## ordered Mg0.6Hg0.4Se (I-4m2, no. 119)
ML-r2SCAN meta-GGA results
remark: without LO-TO splitting
highest-frequency Γ mode without LO–TO splitting: 312 cm-1